According to ML-HSE06 + spin-orbit coupling, CdS0.4375Se0.5625/Al0.9375Ga0.0625As0.25Sb0.75 on GaSb(001) (remark: this method failed a lab check) has a barrier height for holes going from CdS₀.₄₃₇₅Se₀.₅₆₂₅ to Al₀.₉₃₇₅Ga₀.₀₆₂₅As₀.₂₅Sb₀.₇₅ of -1.22 eV. At the ML-HSE06 + spin-orbit coupling level, an InP/ZnS₀.₆₂₅Se₀.₂₅Te₀.₁₂₅ heterostructure grown on In₀.₃₇₅Al₀.₆₂₅As(001) (remark: this method failed a lab check) shows a barrier height for holes going from InP to ZnS₀.₆₂₅Se₀.₂₅Te₀.₁₂₅ of 0.22 eV. At the ML-HSE06 + spin-orbit coupling level, a CdMgS (Cd content 75%)/Al₀.₁₈₇₅Ga₀.₈₁₂₅As₀.₁₂₅Sb₀.₈₇₅ heterostructure grown on GaAs(001) (remark: this method failed a lab check) shows a barrier height for holes going from Cd₀.₇₅Mg₀.₂₅S to Al₀.₁₈₇₅Ga₀.₈₁₂₅As₀.₁₂₅Sb₀.₈₇₅ of -2.40 eV. According to ML-HSE06 + spin-orbit coupling, an AlGaSb (Al content 87.5%)/AlPSb (Sb content 25%) heterostructure grown on GaSb(001) (remark: this method failed a lab check) has a barrier height for holes going from Al₀.₈₇₅Ga₀.₁₂₅Sb to AlP₀.₇₅Sb₀.₂₅ of 0.26 eV. At the ML-HSE06 + spin-orbit coupling level, a SiGe (Ge content 40.625%)/SiGe (Ge content 25%) heterostructure grown on Si(110) (remark: this method failed a lab check) shows a barrier height for holes going from Si₀.₅₉₃₇₅Ge₀.₄₀₆₂₅ to Si₀.₇₅Ge₀.₂₅ of 0.17 eV. At the ML-HSE06 + spin-orbit coupling level, AlSb/In0.9375Al0.0625As on InAs0.9375Sb0.0625(001) (remark: this method failed a lab check) shows a barrier height for holes going from AlSb to In₀.₉₃₇₅Al₀.₀₆₂₅As of 0.21 eV. According to ML-HSE06 + spin-orbit coupling, an AlAsSb (Sb content 31.25%)/InP heterostructure grown on GaSb(001) (remark: this method failed a lab check) has a barrier height for holes going from AlAs₀.₆₈₇₅Sb₀.₃₁₂₅ to InP of 0.27 eV. At the ML-HSE06 + spin-orbit coupling level, a GaAsSb (Sb content 81.25%)/SiGe (Ge content 50%) heterostructure grown on Si₀.₂₅Ge₀.₇₅(001) (remark: this method failed a lab check) shows a barrier height for holes going from GaAs₀.₁₈₇₅Sb₀.₈₁₂₅ to Si₀.₅Ge₀.₅ of 0.77 eV. At the ML-HSE06 + spin-orbit coupling level, a CdSTe (Te content 68.75%)/ZnMgTe (Zn content 18.75%) heterostructure grown on CdTe(001) (remark: this method failed a lab check) shows a barrier height for holes going from CdS₀.₃₁₂₅Te₀.₆₈₇₅ to Zn₀.₁₈₇₅Mg₀.₈₁₂₅Te of 0.39 eV. According to ML-HSE06 + spin-orbit coupling, a MgZnO (Mg content 25%)/InGaN (In content 18.75%) heterostructure grown on ZnO(0001) (remark: this method failed a lab check) has a barrier height for holes going from Mg₀.₂₅Zn₀.₇₅O to In₀.₁₈₇₅Ga₀.₈₁₂₅N of -0.33 eV. At the ML-HSE06 + spin-orbit coupling level, an AlGaSb (Al content 62.5%)/InGaAs (In content 62.5%) heterostructure grown on In₀.₇₅Al₀.₂₅As(001) (remark: this method failed a lab check) shows a barrier height for holes going from Al₀.₆₂₅Ga₀.₃₇₅Sb to In₀.₆₂₅Ga₀.₃₇₅As of 0.45 eV. At the ML-HSE06 + spin-orbit coupling level, GaSb/In0.5Al0.4375Ga0.0625As on InP(001) (remark: this method failed a lab check) shows a barrier height for holes going from GaSb to In₀.₅Al₀.₄₃₇₅Ga₀.₀₆₂₅As of 1.11 eV. According to ML-HSE06 + spin-orbit coupling, In0.4375Ga0.5625As/In0.5Ga0.5As on GaAs(001) (remark: this method failed a lab check) has a barrier height for holes going from In₀.₄₃₇₅Ga₀.₅₆₂₅As to In₀.₅Ga₀.₅As of -0.02 eV. At the ML-HSE06 + spin-orbit coupling level, an Al₀.₈₇₅Ga₀.₁₂₅As₀.₅₆₂₅P₀.₄₃₇₅/Al₀.₈₁₂₅Ga₀.₁₈₇₅As₀.₁₂₅P₀.₈₇₅ heterostructure grown on GaAs(001) (remark: this method failed a lab check) shows a barrier height for holes going from Al₀.₈₇₅Ga₀.₁₂₅As₀.₅₆₂₅P₀.₄₃₇₅ to Al₀.₈₁₂₅Ga₀.₁₈₇₅As₀.₁₂₅P₀.₈₇₅ of 0.10 eV. According to ML-HSE06 + spin-orbit coupling, a GaAs/HgMgS (Hg content 12.5%) heterostructure grown on GaAs(001) (remark: this method failed a lab check) has a barrier height for holes going from GaAs to Hg₀.₁₂₅Mg₀.₈₇₅S of 2.07 eV. At the ML-HSE06 + spin-orbit coupling level, an InGaAs (In content 50%)/CdMgSe (Cd content 43.75%) heterostructure grown on MgS₀.₃₁₂₅Te₀.₆₈₇₅(001) (remark: this method failed a lab check) shows a barrier height for holes going from In₀.₅Ga₀.₅As to Cd₀.₄₃₇₅Mg₀.₅₆₂₅Se of 1.33 eV.